Estimates from a network trained on simulations for materials that may not exist.

When CaAu8Zn4 (I4/mmm, no. 139) is calculated with ML-r2SCAN, the ρ·λ is 13.2 ×10⁻¹⁶ Ω m².
We ran ML-r2SCAN on Ti2Al2Sn (Cmcm, no. 63) and found that its ρ·λ is 23.0 ×10⁻¹⁶ Ω m².